Rough figures, taken from calculations and perturbed at random

4H-SiC in P63mc, P at a Si site next to a F atom at an interstitial site
functional: approximate HSE06
neutral-state association energy: 3.82 eV

cubic Sc2O3, Zr replacing a Sc atom beside Zr replacing a Sc atom
functional: approximate HSE06
binding energy (positive if they attract) (Zr_Sc(-1) + Zr_Sc(0) → Zr_Sc–Zr_Sc(-1)): 0.76 eV

zinc-blende ZnSe in F-43m, N in place of one Se atom next to a V_Se vacancy
functional: approximate HSE06
binding energy (attraction positive) for N_Se(-1) + v_Se(0) → N_Se–v_Se(-1): 0.78 eV

monoclinic HfO2, single Al atom replacing Hf in the first coordination shell of a single Sn atom replacing Hf
functional: approximate HSE06
binding energy (positive if they attract) (Al_Hf(-1) + Sn_Hf(-2) → Al_Hf–Sn_Hf(-3)): 0.2 eV

diamond-cubic Ge, extra F atom between lattice sites and Sn substituting for Ge side by side
functional: approximate HSE06
binding energy evaluated at the conduction band's bottom: 0.4 eV

β-Ga2O3, first-neighbour pair formed by a single C atom replacing O and the Hf-on-Ga substitution
functional: approximate HSE06
remark: the host may rearrange around C_O–Hf_Ga(+3); the host may rearrange around C_O(+2)
binding energy for C_O(+2) + Hf_Ga(+1) → C_O–Hf_Ga(+3): -1.08 eV

hafnon, HfSiO4, N_O substitutional defect as a nearest neighbour of a single N atom replacing O
functional: approximate HSE06
fixed-charge binding energy for N_O(0) + N_O(0) → N_O–N_O(0): 1.07 eV

bixbyite In2O3, H interstitial immediately neighbouring F at an interstitial site
functional: approximate HSE06
remark: F_i can rearrange into a lower defect
fixed-charge binding energy (q = +1): 0.3 eV